These calculated values have been blurred a little, so none is exact.

The binding energy Eb (neutral pair from neutral constituents, energy cost of separating the pair) that approximate HSE06 assigns to C substituting for N paired with Mg substituting for Si (C(N)–Mg(Si)) in β-Si3N4 (remark: C_N–Mg_Si can rearrange into a lower defect) is 1.27 eV.
Entry for Pd(i) migration in hexagonal La2O3 (doubly positive): approximate r²SCAN migration barrier ΔEm in all three dimensions (upper limit) = about 2.96 eV.
The predicted binding energy Eb (EF at the VBM, energy cost of separating the pair) for Ga substituting for Sn paired with N substituting for O (Ga(Sn)–N(O)) in cassiterite (SnO2) (remark: Ga_Sn–N_O(+4) may not be converged; N_O(+5) can rearrange into a lower defect; N_O(+5) may not be converged; the host may rearrange around N_O(+5)), using approximate HSE06, is 3.98 eV.
Approximate HSE06 binding energy Eb (EF at the VBM, energy cost of separating the pair) for C on N's site next to S on N's site in wurtzite GaN (P63mc) (remark: the host may rearrange around C_N(+3)): about -0.47 eV.
For the binding energy Eb (neutral pair from neutral constituents, energy cost of separating the pair) for C substituting for O paired with Mg substituting for Zr (C(O)–Mg(Zr)) in monoclinic ZrO2, the approximate HSE06 value is 5.00 eV.
Our approximate r2SCAN+rVV10 with HSE06 band edges estimate of the electron barrier from the substrate into the film for the AlP(110)/In2Ge2O7(110) heterojunction is 1.48 eV.
As for vacancy-assisted diffusion of substitutional Au on Ni sites in fcc Ni, the solute–vacancy pair binding energy (negative = repulsive) with approximate r²SCAN comes out at 0.3 eV.
